# Neural-network predictions

We ran ML-r²SCAN on the a-SiO2/a-HfO2 interface with Bi–V oxide interlayer (cation ratio 50:50) (remark: a learned potential made the glass; this method failed a lab check; the HfO2 is largely crystalline) and found that its threshold shift is -0.46 V.
We ran ML-r²SCAN on the a-SiO2/a-HfO2 interface with Ge–Ba oxide interlayer (cation ratio 75:25) (remark: a learned potential made the glass; this method failed a lab check; the HfO2 is largely crystalline) and found that its threshold shift is -0.52 V.
When amorphous SiO2/HfO2 with an oxide layer of 50% Li and 50% W is calculated with ML-r²SCAN (remark: a learned potential made the glass; this method failed a lab check; the HfO2 is largely crystalline), the threshold shift is -0.65 V.
When amorphous SiO2/HfO2 with an oxide layer of 75% In and 25% Sn is calculated with ML-r²SCAN (remark: a learned potential made the glass; this method failed a lab check; the HfO2 is largely crystalline), the threshold shift is -0.13 V.
When the a-SiO2/a-HfO2 interface with Te–Li oxide interlayer (cation ratio 75:25) is calculated with ML-r²SCAN (remark: a learned potential made the glass; this method failed a lab check; the HfO2 is largely crystalline), the threshold shift is -0.97 V.
When a-SiO2/a-HfO2 (oxide layer: 50% Mg + 50% Po, 10.9×10¹⁴ cations/cm²) is calculated with ML-r²SCAN (remark: a learned potential made the glass; this method failed a lab check; the HfO2 is largely crystalline), the threshold shift is -0.69 V.
We ran ML-r²SCAN on the a-SiO2/a-HfO2 interface with Ag–Sc oxide interlayer (cation ratio 75:25) (remark: a learned potential made the glass; this method failed a lab check; the HfO2 is largely crystalline) and found that its threshold shift is -0.85 V.
When the a-SiO2/a-HfO2 interface with La–Sn oxide interlayer (cation ratio 50:50) is calculated with ML-r²SCAN (remark: a learned potential made the glass; this method failed a lab check; the HfO2 is largely crystalline), the threshold shift is -0.37 V.